Predictions of a model fitted to DFT for known or invented materials (not calculations)

With ML-r²SCAN+rVV10 with HSE06 band edges, we obtain for Fm-3m Ca(110)/Pa-3 MgTe<sub>2</sub>(100) (remark: this method failed a lab check) an n-type Schottky barrier of 0.4 eV.
With ML-hybrid DFT (HSE06), we obtain for rhombohedral MnPbLi<sub>2</sub>F<sub>6</sub> (R3) an ε<sub>∞</sub> of 2.5.
With ML-hybrid DFT (HSE06), we obtain for La<sub>18.9</sub>Si<sub>15.2</sub>Al<sub>3</sub>O<sub>63</sub> glass (remark: a learned potential made the glass) a predicted band gap including tail states of 5.6 eV.
With ML-r²SCAN+rVV10, we obtain for amorphous Co50Ta50 oxide (remark: a learned potential made the glass) a gravimetric density of 7.0 g/cm3.